Machine-learning estimates, not calculations

Compound & Space group & Case & Method & Result \\
\hline
wurtzite GaN & P63mc & C on Ga's site next to interstitial vanadium (V, which isn't a vacancy) & ML-predicted HSE06 hybrid DFT & binding energy (positive if they attract) (C_Ga(+1) + vanadium_i(0) → C_Ga–vanadium_i(+1)) 2.21 eV \\
α-Al2O3 & - & single Zn atom replacing Al paired with a single In atom replacing Al at nearest-neighbour distance & surrogate HSE06 & binding energy, neutral complex from neutral partners 0.1 eV \\
β-Si3N4 & - & nearest-neighbor pair of carbon in place of one nitrogen atom and carbon in place of one nitrogen atom & ML-estimated HSE06 & binding energy (positive if they attract) (between neutral defects) 0.83 eV \\
beta-Ga2O3 & C2/m & Ta on the Ga site paired with a Na_i interstitial & surrogate HSE06 & complex binding energy for total charge +2 -0.33 eV \\
Hf0.5Zr0.5O2 in hafnia's polar orthorhombic form, with Hf and Zr in alternate (001) planes & - & nearest-neighbor pair of tantalum in place of one hafnium atom and phosphorus substituting for zirconium & ML-HSE06 & binding energy (positive if they attract) (Fermi level at the host's own trapped hole's level) 0.17 eV \\
crystalline InGaZnO4, with Ga and Zn ordered in rows & - & P on the O sublattice directly beside the W-on-Zn substitution & ML-predicted HSE06 & binding energy for E_F pinned at the conduction band's bottom 1.01 eV \\
zinc-blende SiGe & F-43m & fluorine atom occupying a germanium site next to yttrium replacing a germanium atom, an ordered alloy & ML-HSE06 & binding energy associated with F_Ge(+1) + Y_Ge(-1) → F_Ge–Y_Ge(0) 1.48 eV \\
alpha-quartz SiO2 & P3221 & Fe_Si-Mg_Si pair & ML-HSE06 & association energy for Fe_Si(0) + Mg_Si(+1) → Fe_Si–Mg_Si(+1) 1.59 eV \\
diamond & - & interstitial Cl next to interstitial Cu & ML-predicted HSE06 & complex binding energy, Cl_i(0) + Cu_i(0) → Cl_i–Cu_i(0) 2.4 eV \\
cubic Y2O3 & Ia-3 & B_Y substitutional defect and substitutional Mg on the Y site on neighbouring sites & ML-predicted HSE06 & Fermi-level-dependent binding energy at mid-gap 0.29 eV \\
3C-SiC & F-43m & C vacancy and the Re_Si substitutional defect on neighbouring sites & ML-predicted HSE06 & energy released by the reaction Re_Si(+1) + v_C(+2) → Re_Si–v_C(+3) 0.11 eV \\
silicon & - & Te occupying one Si site in the first coordination shell of the Mn interstitial & ML-estimated HSE06 & binding energy (attraction positive) for Te_Si(+1) + Mn_i(0) → Te_Si–Mn_i(+1) 0.92 eV \\
rhombohedral perovskite LaAlO3 & - & Ta on the Al site beside Lu at a La site & ML-predicted HSE06 & binding energy (positive if they attract) (between neutral defects) 0.21 eV \\
monoclinic ZrO2 & - & Si_Zr substitutional defect in the first coordination shell of Cd on the Zr sublattice & surrogate HSE06 & binding energy (positive if they attract) (Cd_Zr(+1) + Si_Zr(+1) → Cd_Zr–Si_Zr(+2)) 0.59 eV \\
zinc-blende ZnS & - & chlorine on the sulfur site next to a molybdenum atom occupying a zinc site & ML-predicted HSE06 & binding energy associated with Cl_S(+1) + Mo_Zn(-1) → Cl_S–Mo_Zn(0) 0.94 eV \\
bulk hexagonal BN & - & Re_B-V_N complex & estimated HSE06 & fixed-charge binding energy for Re_B(0) + v_N(-1) → Re_B–v_N(-1) 5.08 eV \\
bixbyite In2O3 & - & nearest-neighbour configuration of the Zn-on-In substitution and a single P atom replacing In & ML-HSE06 & fixed-charge binding energy for P_In(+2) + Zn_In(-1) → P_In–Zn_In(+1) 1.11 eV \\
HfO2 & Pca21 & nearest-neighbour pair of Li on the Hf sublattice and interstitial H & surrogate HSE06 & binding energy of the neutral pair 5.38 eV \\
2H-WSe2 & - & vacancy on the W sublattice as a nearest neighbour of a single Te atom replacing Se & ML-estimated HSE06 & binding energy (positive if they attract) (Te_Se(0) + v_W(0) + h⁺ → Te_Se–v_W(+1)) 0.62 eV \\
zinc-blende GaAs & F-43m & complex of a La atom occupying a Ga site and Na in place of one Ga atom & ML-estimated HSE06 & binding energy of the -2 complex 0.04 eV \\
zinc-blende GaP & F-43m & substitutional Mg on the Ga sublattice next to substitutional Ti on the Ga sublattice & surrogate HSE06 & binding energy associated with Mg_Ga(-1) + Ti_Ga(0) → Mg_Ga–Ti_Ga(-1) 0.07 eV \\
litharge-type SnO & - & potassium at a tin site beside boron substituting for tin & ML-estimated HSE06 & E_B (neutral) 1.2 eV \\
ZrSiO4 & I41/amd & one C atom in place of a host O atom as a nearest neighbour of a single Ge atom replacing Zr & ML-HSE06 & binding energy with the Fermi level at mid-gap 1.44 eV \\
α-Ge & - & interstitial Ni and S occupying one Ge site on neighbouring sites & ML-estimated HSE06 & binding energy (positive if they attract) (S_Ge(+1) + Ni_i(0) → S_Ge–Ni_i(+1)) 0.26 eV \\